MoHfO$_{4}$ (P2$_{1}$/c) / ML-r2SCAN meta-GGA / CBM effective mass 1.8 m_0
BaI$_{2}$ (Pnma) / ML-r2SCAN+rVV10 / CBM effective mass 0.7 m_0
Tl$_{3}$Ca$_{4}$Rb$_{7}$K$_{4}$Cl$_{22}$ (C2/m) / ML-r2SCAN+rVV10 / CBM effective mass 1.4 m_0
ordered K$_{0.75}$Rb$_{0.25}$CdBiF$_{6}$ (Pmm2) / ML-r2SCAN meta-GGA / CBM effective mass 1.1 m_0
Ca$_{3}$As$_{2}$ (P$\bar{3}$m1) / ML-r2SCAN+rVV10 / CBM effective mass 0.7 m_0
CaBa$_{4}$KTe$_{10}$As$_{5}$ (C2/c) / ML-r2SCAN+rVV10 / CBM effective mass 0.4 m_0
Sr$_{25}$Sb$_{6}$P$_{9}$H$_{5}$ (P6$_{3}$/mcm) / ML-r2SCAN+rVV10 / CBM effective mass 1.5 m_0
Ca5Bi(PO4)6 (R3) / ML-r2SCAN+U / CBM effective mass 11 m_0
ordered Cs$_{0.5}$K$_{0.5}$Pb$_{2}$F$_{5}$ (F$\bar{4}$3m) / ML-r2SCAN+rVV10 / CBM effective mass 1.3 m_0
NaRaPO4 (P3m1) / ML-r2SCAN meta-GGA / CBM effective mass 0.4 m_0
Ru$_{2}$AlNa$_{3}$Si$_{2}$O$_{12}$ (I4$_{1}$/acd) / ML-r2SCAN+U / CBM effective mass 6 m_0
GaAlB2As4 (I-4) / ML-r2SCAN meta-GGA / CBM effective mass 0.3 m_0
ordered SrTa$_{0.5}$Nb$_{0.5}$VS$_{3}$O$_{3}$ (P2$_{1}$/c) / ML-r2SCAN meta-GGA / CBM effective mass 5 m_0
Mn$_{2}$AcSbAs$_{2}$O$_{12}$ (C222$_{1}$) / ML-r2SCAN+U / CBM effective mass 5 m_0
Ba6HoSc(BiO3)6 (R-3) / ML-r2SCAN meta-GGA / CBM effective mass 1.1 m_0
C13H18Se2O3Sn (P-1) / ML-r2SCAN+rVV10 / CBM effective mass 4 m_0
C$_{7}$H$_{7}$N$_{5}$S (C2/c) / ML-r2SCAN+rVV10 / CBM effective mass 5 m_0
CsBi4F13 (I-4) / ML-r2SCAN meta-GGA / CBM effective mass 4 m_0
C$_{18}$H$_{16}$Br$_{2}$N$_{4}$O$_{2}$S$_{2}$ (P$\bar{1}$) / ML-r2SCAN+rVV10 / CBM effective mass 5 m_0
NbTi$_{12}$Li$_{7}$O$_{30}$ (R3) / ML-r2SCAN meta-GGA / CBM effective mass 7 m_0
K$_{4}$Na$_{8}$GeBi$_{3}$O$_{16}$ (Cmc2$_{1}$) / ML-r2SCAN+rVV10 / CBM effective mass 2.0 m_0
BiAgTeSe (F$\bar{4}$3m) / ML-r2SCAN+rVV10 / CBM effective mass 0.18 m_0
BaSr4Zr2O12 (P-1) / ML-r2SCAN meta-GGA / CBM effective mass 1.4 m_0
BiLi$_{7}$Se$_{2}$ (Immm) / ML-r2SCAN+rVV10 / CBM effective mass 0.3 m_0